Values estimated by a neural network for materials that may not exist.

[ML-DFT (r2SCAN)] SrNa6F8 (R-3): clamped-ion dielectric permittivity ε(∞) = 1.9
[ML-r²SCAN+U and HSE06] NbNi2Ge4F14 (P43212): clamped-ion dielectric permittivity ε(∞) = 2.7
[ML-DFT (r2SCAN)] RbAsTeS (Cc): r2SCAN high-frequency relative permittivity = 6.2
[ML-DFT (r2SCAN)] HfZrCl8 (C2/c): r2SCAN high-frequency relative permittivity = 3.3
[ML-r²SCAN+U and HSE06] Bi2TiSnO6 (R3): clamped-ion dielectric permittivity ε(∞) = 6.2
[ML-HSE06, on the structure from r²SCAN+U] Li8GeO3N2 (P1): clamped-ion dielectric permittivity ε(∞) = 3.3
[ML-hybrid DFT (HSE06)] K3Rb2In5RuBr8 (P1): clamped-ion dielectric permittivity ε(∞) = 4.5
[ML-hybrid DFT (HSE06)] Mn2InMoO6 (Cm): clamped-ion dielectric permittivity ε(∞) = 5.1
[ML-DFT (r2SCAN)] C5H9N3O (P21/c): r2SCAN high-frequency relative permittivity = 2.6
[ML-DFT (r2SCAN)] cobaltous chloride (I-42d): r2SCAN high-frequency relative permittivity = 3.3
[ML-DFT (r2SCAN)] Fr2Ga2Sb2O7 (P-3m1): clamped-ion dielectric permittivity ε(∞) = 3.2
[ML-DFT (r2SCAN)] SrLaInO4 (Pca21): clamped-ion dielectric permittivity ε(∞) = 4.1
[ML-r²SCANh] Lu6In5SbO18 (Cm): clamped-ion dielectric permittivity ε(∞) = 4.2
[ML-PBE0] Hf6SnO14 (P-1): clamped-ion dielectric permittivity ε(∞) = 4.2
[ML-hybrid DFT (HSE06)] NaEuF4 (Pn-3m): clamped-ion dielectric permittivity ε(∞) = 2.2
[ML-DFT (r2SCAN)] AuHf15O32 (P1): r2SCAN high-frequency relative permittivity = 5.2
[ML-DFT (r2SCAN)] AgLa(CO3)2 (Pmc21): clamped-ion dielectric permittivity ε(∞) = 3.3
[ML-hybrid DFT (HSE06)] Cs2NaGaF6 (P-3m1): clamped-ion dielectric permittivity ε(∞) = 2.1
[ML-DFT (r2SCAN)] Sr6Al3Si2GeN11 (Pm): r2SCAN high-frequency relative permittivity = 4.8
[ML-r²SCAN0] NaCa2ZrFeO7 (P21/m): clamped-ion dielectric permittivity ε(∞) = 5.0
[ML-DFT (r2SCAN)] Os4ScAl6P (P2): r2SCAN high-frequency relative permittivity = 19
[ML-DFT (r2SCAN)] Sr2La2O5 (Cmce): r2SCAN high-frequency relative permittivity = 4.2
[ML-DFT (r2SCAN)] C17H11NO4 (P-1): clamped-ion dielectric permittivity ε(∞) = 3.3
[ML-hybrid DFT (HSE06)] MgCaO2 (R-3m): clamped-ion dielectric permittivity ε(∞) = 3.2